According to ML-DFT-r2SCAN, monoclinic FeIn31O48 (P21) (temperature: 300 K) has an isotopically pure lattice thermal conductivity of 9.5 W/(m K).

At the ML-DFT-r2SCAN level, a dilute Zn solute in Sc (I41/amd) shows a heat of solution from its element of -0.47 eV.